Estimated by a model fitted to DFT

The first-neighbour pair formed by C substituting for O and an interstitial Na atom in HfO2 (Pca21) was studied in ML-predicted HSE06, where its binding energy when E_F lies at the host's own trapped hole's level equals -1.07 eV.
Substitutional Y on the Ga sublattice beside a Fe atom occupying a Ga site in β-Ga2O3 was studied in estimated HSE06, where its fixed-charge binding energy (q = -1) equals 0.12 eV.